Provenance: each value below was estimated by a machine-learned model emulating the named method, and none was calculated or measured. Some random noise has been added.

[ML-HSE06] The E_bind (> 0 is attractive) for neutral defects for a Ta interstitial adjacent to vanadium on the Ge site in zincblende SiGe (ordered alloy) is 2.4 eV.
We report the ML-r2SCAN interface segregation energy (referenced to the dopant inside the semiconductor, negative if the best interface site attracts it) for the nickel interstitial at an interface site in the Zn/Si(110) stack (remark: an idealized interface) as about -1.4 eV.
Turning to the Ni–S complex (Ni<sub>Al</sub>–S<sub>i</sub>) in wurtzite aluminum nitride (P6<sub>3</sub>mc), the ML-HSE06 binding energy for neutral defects (positive if bound) amounts to about 3.9 eV.
For Si-site Pt complexed with interstitial vanadium in 3C-SiC (F-43m), the binding energy of the complex (neutral defects, energy cost of separating the pair) at the ML-HSE06 level of theory is 4.0 eV.
Our ML-r2SCAN estimate of the segregation energy per atom (most stable interface position minus a position inside the semiconductor) for an extra tungsten atom between lattice sites at the junction of Zr₃Si₂ (U3Si2 type) and Ge(111) (remark: an idealized interface) is about -2.2 eV.
Estimated binding energy (neutral defects, energy cost of separating the pair) for Cd on Ge's site next to N on Si's site in zinc-blende SiGe (F-43m, an ordered alloy) (ML-HSE06): about 2.1 eV.
The ML-r2SCAN value of the relaxed work of adhesion for an interface holding 2/3 ML of fluorine between Cr(110) and Pb-terminated PbTiO₃(100) (remark: not checked against measurements) is 0.42 J m-2.
The ML-HSE06 result for the Eb (neutral pair from neutral constituents, energy cost of separating the pair) of Cr_i-Br_Si in zinc blende Si0.5Ge0.5 (ordered mixed crystal) is 1.4 eV.
Using ML-r2SCAN, we find that the relaxed separation work for Sb(0001) on Sr₂TiO₄(001) with sulfur at 10.0 atoms per nm² where the two meet (remark: not checked against measurements) is 0.1 J m-2.
Going by ML-r2SCAN, the dopant segregation energy (positive if the dopant prefers the semiconductor interior to every interface site) for the zirconium interstitial sitting between the Mg₂La film and the Si(111) surface (remark: an idealized interface) should be -0.6 eV.
For Pd(111) on MoO₂(1̄01) with a sheet density of 1.2e15 aluminum atoms per cm² trapped beneath the film (remark: not checked against measurements), we find the ML-r2SCAN film-substrate work of separation (including relaxation, with the impurity remaining on the surface where it is more stable) to be 1.76 J m-2.
With the ML-r²SCAN+rVV10 functional, the interfacial work of separation for a layer of Au(001) on a substrate of Li₂O(110) with chlorine impurities at 4.5e14 cm⁻² sandwiched between them (remark: this method failed a lab check: a work of adhesion's change between two substrates) works out to about 0.9 J m-2.
Note that the ML-r2SCAN film-substrate work of separation (including relaxation, with the impurity remaining on the surface where it is more stable) for Ni(001) on Mg-terminated KMgF₃(001) with chlorine at an areal density of 7.6 nm^-2 where the two meet (remark: not checked against measurements) is about 0.3 J m-2.
For an extra silver atom between lattice sites at the interface of AuZn (relaxed from COD 1510322) on Si(110) (remark: an idealized interface), the bulk-to-interface segregation energy at the ML-r2SCAN level of theory is -2.67 eV.
Based on ML-r²SCAN+rVV10, the film-substrate work of separation (including relaxation, with the impurity remaining on the surface where it is more stable) for Au(001) on CoSi(110) with sulfur at an areal density of 4.9 nm^-2 trapped beneath the film (remark: this method has passed no lab check, and failed one on pairs that react) is estimated at 1.1 J m-2.
